Machine-learning estimates, not calculations

We ran ML-estimated HSE on a complex of Se incorporated on the As sublattice and W incorporated on the Ga sublattice in gallium(III) arsenide (GaAs) and found that its pairing energy (neutral pair from neutral constituents, energy released on pairing) is 0.8 eV. When a complex of B incorporated on the Zr sublattice and Ge incorporated on the Zr sublattice in monoclinic zirconium oxide is calculated with ML-estimated HSE, the pairing energy (B_Zr× + Ge_Zr× → (B_Zr-Ge_Zr)×, energy released on pairing) is 0.59 eV.